Read every value below as a machine-learned estimate of what the stated method would give, not as a calculation or measurement. Some random noise has been added.

Next is Cl on N's site next to Pt on Al's site in wurtzite AlN (P63mc), where ML-HSE06 hybrid DFT puts the binding energy (positive if they attract) (between neutral defects) at about 2.5 eV.
The binding energy (positive if they attract) (between neutral defects) that ML-HSE06 hybrid DFT assigns to Sn_{Ga}-Pd_{i} in cubic AsGa is 0.6 eV.
The ML-HSE06 hybrid DFT result for the neutral binding energy (referenced to the two isolated neutral defects, positive if pairing is favoured) of a defect pair in single-layer MoSe2 with one silicon atom in place of a host Mo atom next to the zinc adatom is 1.9 eV.
In the ML-HSE06 hybrid DFT description of N in an interstitial position paired with Ag in an interstitial position (N_{i}–Ag_{i}) in zircon (ZrSiO4), the complex binding energy (energy released on pairing) for neutral pair from neutral constituents is 4.1 eV.
Turning to the Zn$_{i}$-In$_{W}$ complex in 2H-WSe$_{2}$, the ML-HSE06 hybrid DFT binding energy (neutral defects, positive if bound) amounts to 1.54 eV.
What does ML-HSE06 hybrid DFT give for the binding energy (positive if they attract) (between neutral defects) of F at the O position adjacent to As at the O position in bixbyite indium(III) oxide (Ia$\bar{3}$, cubic)? 0.79 eV.
If ML-HSE06 hybrid DFT is used for a defect pair of substitutional F on the O site and vanadium at an interstitial site in rutile (TiO$_{2}$), the resulting pair binding energy for neutral defects (> 0 is attractive) is about -0.5 eV.
ML-HSE06 hybrid DFT predicts the binding energy (positive if they attract) (between neutral defects) for a defect pair of O-site H and La-site Ta (HO–TaLa) in A-La₂O₃ to be 2.3 eV.
ML-HSE06 hybrid DFT predicts the binding energy (positive = bound) for neutral defects for a titanium dopant on a hafnium site adjacent to an interstitial molybdenum atom in HfSiO₄ (hafnium silicate) (I4₁/amd, No. 141) to be 1.94 eV.
Our ML-HSE06 hybrid DFT estimate of the binding energy E_b (neutral defects, positive if bound) for the As–Nb complex (As_{Zr}–Nb_{Zr}) in zircon-type ZrSiO4 is 2.5 eV.
In ML-HSE06 hybrid DFT, the binding energy (positive if they attract) (between neutral defects) associated with a pair made of Ce-site Ru and Ce-site Ge in ceria (CeO2) (Fm-3m) is about 0.6 eV.
In the case of the (Sb_Zn–Ti_Zn) defect complex in cubic ZnTe, the binding energy (neutral pair from neutral constituents, positive if bound) from ML-HSE06 hybrid DFT is 1.03 eV.
ML-HSE06 hybrid DFT puts the E_bind (neutral pair from neutral constituents, positive means attraction) for the La_Zn–H_Te complex in zincblende ZnTe at about 2.0 eV.
In the case of a silicon atom occupying a gallium lattice site adjacent to a scandium interstitial (Si_{Ga}–Sc_{i}) in GaSb-I, the E_bind (energy released on pairing) for neutral defects from ML-HSE06 hybrid DFT is 0.12 eV.
[ML-HSE06 hybrid DFT] The binding energy (positive if they attract) (between neutral defects) for the hydrogen-hafnium pair (Hᵢ–Hfᵢ) in cubic boron monoarsenide (F4̄3m) is about 1.76 eV.
Applied to a V_S-C_W pair in 2H-WS2, ML-HSE06 hybrid DFT gives the binding energy Eb for neutral pair from neutral constituents (positive means attraction) as about 1.43 eV.
Here the binding energy for tellurium at a site normally held by Se and one zirconium atom adsorbed on the sheet in adjacent positions in the single-layer MoSe2 lattice (remark: all defects neutral) is given by ML-HSE06 hybrid DFT as 0.6 eV.
